## MoSe7F48 (Im-3m)
ML-r2SCAN+rVV10 results
magnetic moment per atom: 0.00 Bohr magnetons per atom

## Be2SeS (P4mm)
ML-r2SCAN+rVV10 results
maximum phonon wavenumber: 673 cm-1

## SbH2F (P6_3/mmc)
ML-r2SCAN + spin-orbit coupling results
linear spin-splitting coefficient for holes: 0.000 eV Å

## YSbS3 (Pna2_1)
ML-r²SCAN results
square of the largest thickness-shear coupling factor k: 5 %